Estimates for ideal, clean interfaces

- IrSi(010) covered by PtCoO$_2$(01-12): estimated r2SCAN+rVV10 ideal work of separation 3.28 J/m²
- P4/mbm YB4(100) on F-43m InP(111)A: estimated r2SCAN+rVV10 (remark: this method failed a lab check: work of separation) ideal work of separation 2.23 J/m²
- Pm-3m ZrIr3(100) on P21/c NdS2(100): estimated r2SCAN+rVV10 (remark: this method failed a lab check: work of separation) ideal work of separation 2.94 J/m²
- AgYTe$_2$(001) covered by ZrGe(010): estimated r2SCAN+rVV10 (remark: this method failed a lab check: work of separation) ideal work of separation 0.95 J/m²
- Cu(001)/rutile-structured SiO$_2$(100) interface: estimated r2SCAN+rVV10 (remark: this method failed a lab check: a work of adhesion's change between two substrates) ideal work of separation 0.46 J/m²
- TaSb$_2$(20-1) covered by Cu$_6$Sn$_5$(001): estimated r2SCAN+rVV10 ideal work of separation 1.39 J/m²
- Rh(001)/rutile-structured TiO$_2$(101) interface: estimated r2SCAN+rVV10 (remark: this method failed a lab check: a work of adhesion's change between two substrates) ideal work of separation 1.85 J/m²
- Os(0001)/HfSiO$_4$(101) interface: estimated r2SCAN+rVV10 (remark: this method failed a lab check: a work of adhesion's change between two substrates) ideal work of separation 1.21 J/m²